Surrogate-model predictions

the SrNbO3(100) (Pnma)/Sc2Se3(001) (Fddd) interface was studied in ML-estimated r²SCAN+rVV10 (remark: this method failed a lab check: work of separation), where its work of separation (WoS) equals 1.7 J m⁻².
Within ML-estimated r²SCAN+rVV10, Ir(001) on Bi2O3(−101) (bismite structure) (remark: this method failed a lab check: a work of adhesion's change between two substrates) is found to have an interfacial cleavage energy of 1.6 J m⁻².
Within ML-estimated r²SCAN+rVV10, the Ta2Ni(110) (I4/mcm)/P(010) (Cmce) interface (remark: this method failed a lab check: work of separation) is found to have a work of separation (WoS) of 3.7 J m⁻².
Within ML-estimated r²SCAN+rVV10, the BaS(100) (Fm-3m)/TaON(100) (P21/c) interface is found to have a work of separation (WoS) of 0.6 J m⁻².
the CaSnO3(010) (Pnma)/Rb2HgO2(001) (I4/mmm) interface was studied in ML-estimated r²SCAN+rVV10, where its work of separation (WoS) equals 1.5 J m⁻².
the FePd(001) (P4/mmm)/HfMo2(100) (Fd-3m) interface was studied in ML-estimated r²SCAN+rVV10, where its work of separation (WoS) equals 5.2 J m⁻².
Within ML-estimated r²SCAN+rVV10, the Cu(110) (Fm-3m)/Cs2PtCl6(110) (Fm-3m) interface (remark: this method failed a lab check: work of separation) is found to have a work of separation (WoS) of 0.6 J m⁻².
P-31c Ti3O(0001) on P63/mmc AgCoO2(0001) was studied in ML-estimated r²SCAN+rVV10 (remark: this method failed a lab check: work of separation), where its work of separation (WoS) equals 3 J m⁻².
Within ML-estimated r²SCAN+rVV10, the ThRh3(100) (Pm-3m)/Te2SO7(010) (Pmn21) interface (remark: this method failed a lab check: work of separation) is found to have a work of separation (WoS) of 0.9 J m⁻².
Within ML-estimated r²SCAN+rVV10, P63/mcm Hf5Si3(10-11) on Pnma Sb2Se3(101) (remark: this method failed a lab check: work of separation) is found to have a work of separation (WoS) of 2.3 J m⁻².
Within ML-estimated r²SCAN+rVV10, Fd-3m LaMg2(100) on P-6m2 MoP(10-10) is found to have a work of separation (WoS) of 2.9 J m⁻².
the Ag(111) (Fm-3m)/Ca3VN3(001) (Cmcm) interface was studied in ML-estimated r²SCAN+rVV10 (remark: this method failed a lab check: work of separation), where its work of separation (WoS) equals 1.5 J m⁻².
the MoN(10-11) (P63mc)/Sr(0001) (P63/mmc) interface was studied in ML-estimated r²SCAN+rVV10, where its work of separation (WoS) equals 2.3 J m⁻².
Within ML-estimated r²SCAN+rVV10, the HfN(100) (Fm-3m)/LaBi(100) (Fm-3m) interface is found to have a work of separation (WoS) of 1.3 J m⁻².
Within ML-estimated r²SCAN+rVV10, the As(0001) (R-3m)/V3Si(110) (Pm-3n) interface is found to have a work of separation (WoS) of 3.8 J m⁻².
Within ML-estimated r²SCAN+rVV10, a Ru(0001) coating on Nb2C(01−11) (remark: this method has passed no lab check, and failed one on pairs that react) is found to have an interfacial cleavage energy of 4.8 J m⁻².
the LaMg2(110) (Fd-3m)/BaBiO3(010) (C2/m) interface was studied in ML-estimated r²SCAN+rVV10 (remark: this method failed a lab check: work of separation), where its work of separation (WoS) equals 3.7 J m⁻².
the Hf3Te2(001) (I4/mmm)/Ta2Ni(110) (I4/mcm) interface was studied in ML-estimated r²SCAN+rVV10, where its work of separation (WoS) equals 1.9 J m⁻².
a Pt(111) coating on NiSi2(111) was studied in ML-estimated r²SCAN+rVV10 (remark: this method has passed no lab check, and failed one on pairs that react), where its interfacial cleavage energy equals 4.1 J m⁻².
Within ML-estimated r²SCAN+rVV10, the SiC(110) (F-43m)/InGaSb2(112) (P-4m2) [zincblende (110)] interface is found to have a work of separation (WoS) of 1.5 J m⁻².
Within ML-estimated r²SCAN+rVV10, the Li2AgSb(100) (F-43m)/AgCd2GaS4(100) (Pmn21) interface is found to have a work of separation (WoS) of 1.4 J m⁻².
the AuZn(110) (Pm-3m)/InBr(010) (Cmcm) interface was studied in ML-estimated r²SCAN+rVV10 (remark: this method failed a lab check: work of separation), where its work of separation (WoS) equals 0.7 J m⁻².
the TiC(100) (Fm-3m)/Na2Se(110) (Fm-3m) interface was studied in ML-estimated r²SCAN+rVV10 (remark: this method failed a lab check: work of separation), where its work of separation (WoS) equals 0.5 J m⁻².
a Ni(001) coating on NiGe(111) was studied in ML-estimated r²SCAN+rVV10 (remark: this method has passed no lab check, and failed one on pairs that react), where its interfacial cleavage energy equals 3.7 J m⁻².